# Learned estimates of DFT results for materials that may not exist (not calculations)

According to ML-r2SCAN+rVV10, a W$_{5}$Si$_{3}$(110) (I4/mcm)/MoTe$_{2}$(0001) (P6$_{3}$/mmc) junction (remark: this method failed a lab check) has a work of separation of 1.18 J/m².
At the ML-r2SCAN+rVV10 level, Fm-3m BaF2(110) on C2/c Nb2O5(100) (remark: this method failed a lab check) shows a work of separation of 0.67 J/m².
At the ML-r2SCAN+rVV10 level, C2/m BiSe2(100) on I-42d CuGaSe2(101) (remark: this method failed a lab check) shows a work of separation of 0.64 J/m².
According to ML-r2SCAN+rVV10, a Mo$_{3}$B$_{2}$(100) (P4/mbm)/GaSe(0001) (P6$_{3}$/mmc) junction (remark: this method failed a lab check) has a work of separation of 1.21 J/m².
At the ML-r2SCAN+rVV10 level, a Pt$_{2}$Si(100) (I4/mmm)/CaMoO$_{4}$(001) (I4$_{1}$/a) junction (remark: this method failed a lab check) shows a work of separation of 0.63 J/m².
According to ML-r2SCAN+rVV10, a NbSe$_{2}$(0001) (P6$_{3}$/mmc)/Sb$_{2}$S$_{3}$(100) (Pnma) junction (remark: this method failed a lab check) has a work of separation of 0.25 J/m².
According to ML-r2SCAN+rVV10, a TmNiSb(110) (F$\bar{4}$3m)/PtS(101) (P4$_{2}$/mmc) junction (remark: this method failed a lab check) has a work of separation of 2.11 J/m².
At the ML-r2SCAN+rVV10 level, F-43m LiAlSi(100) on P63/mmc AgAlO2(10-10) (remark: this method failed a lab check) shows a work of separation of 1.54 J/m².
At the ML-r2SCAN+rVV10 level, a Li(110) (Im$\bar{3}$m)/MgAs$_{4}$(100) (P4$_{1}$2$_{1}$2) junction (remark: this method failed a lab check) shows a work of separation of 1.53 J/m².
At the ML-r2SCAN+rVV10 level, an InNbO$_{4}$(110) (P2/c)/VN(100) (Fm$\bar{3}$m) junction (remark: this method failed a lab check) shows a work of separation of 1.46 J/m².
According to ML-r2SCAN+rVV10, a ScSi(001) (Cmcm)/RbLaSe$_{2}$(10$\bar{1}$1) (R$\bar{3}$m) junction (remark: this method failed a lab check) has a work of separation of 0.66 J/m².
According to ML-r2SCAN+rVV10, an AgLaOS(001) (P4/nmm)/Pd$_{4}$S(100) (P$\bar{4}$2$_{1}$c) junction (remark: this method failed a lab check) has a work of separation of 2.40 J/m².
At the ML-r2SCAN+rVV10 level, a TiNiSn(110) (F$\bar{4}$3m)/BaSnO$_{3}$(110) (Pm$\bar{3}$m) junction, fit 4 (remark: this method failed a lab check) shows a work of separation of 2.90 J/m².
At the ML-r2SCAN+rVV10 level, a CaMg$_{2}$As$_{2}$(10$\bar{1}$1) (P$\bar{3}$m1)/Mg$_{2}$V$_{2}$O$_{7}$(010) (P$\bar{1}$) junction (remark: this method failed a lab check) shows a work of separation of 0.70 J/m².
According to ML-r2SCAN+rVV10, a Nb$_{2}$Se$_{3}$(10$\bar{1}$) (P2$_{1}$/m)/Ca$_{2}$SiO$_{4}$(100) (Pnma) junction (remark: this method failed a lab check) has a work of separation of 0.44 J/m².
At the ML-r2SCAN+rVV10 level, an Al$_{2}$O$_{3}$(01$\bar{1}$2) (R$\bar{3}$c)/Ba$_{2}$SbF(10$\bar{1}$4) (R$\bar{3}$m) junction (remark: this method failed a lab check) shows a work of separation of 1.05 J/m².
According to ML-r2SCAN+rVV10, a Si(100) (Fd$\bar{3}$m)/CaH$_{2}$(100) (Pnma) junction (remark: this method failed a lab check) has a work of separation of 1.51 J/m².
At the ML-r2SCAN+rVV10 level, a Pd$_{3}$P$_{2}$S$_{8}$(0001) (P$\bar{3}$m1)/GdTaO$_{4}$(010) (P2/c) junction (remark: this method failed a lab check) shows a work of separation of 0.22 J/m².
According to ML-r2SCAN+rVV10, a LaYO$_{3}$(110) (Pnma)/Mg(0001) (P6$_{3}$/mmc) junction (remark: this method failed a lab check) has a work of separation of 1.10 J/m².
According to ML-r2SCAN+rVV10, a K(100) (Im$\bar{3}$m)/Bi$_{2}$MoO$_{6}$(100) (Pca2$_{1}$) junction (remark: this method failed a lab check) has a work of separation of 1.19 J/m².
According to ML-r2SCAN+rVV10, a CdCl$_{2}$(0001) (R$\bar{3}$m)/Ar(110) (Fm$\bar{3}$m) junction (remark: this method failed a lab check) has a work of separation of 0.12 J/m².
According to ML-r2SCAN+rVV10, a CuInO$_{2}$(01$\bar{1}$2) (R$\bar{3}$m)/BiO$_{2}$(001) (C2/c) junction (remark: this method failed a lab check) has a work of separation of 1.29 J/m².
At the ML-r2SCAN+rVV10 level, Fm-3m NaCl(100) on Cmc21 BaMgF4(010) (remark: this method failed a lab check) shows a work of separation of 0.38 J/m².
At the ML-r2SCAN+rVV10 level, a BaO(100) (Fm$\bar{3}$m)/LaYO$_{3}$(100) (Pnma) junction (remark: this method failed a lab check) shows a work of separation of 0.77 J/m².